Machine-learning estimates, not calculations

Crystal & Space group & System & Method & Remark & Result \\
\hline
alpha-quartz SiO2 & P3221 & nearest-neighbor pair of interstitial nitrogen and a F_i interstitial & ML-HSE06 & shallow levels aren't counted & position of the -1/-2 level above the VBM 4.99 eV \\
zincite (ZnO) & - & nearest-neighbor pair of Ti replacing a Zn atom and As on the Zn site & ML-HSE06 & shallow levels aren't counted & transition level for +3/+2 relative to the VBM 1.76 eV \\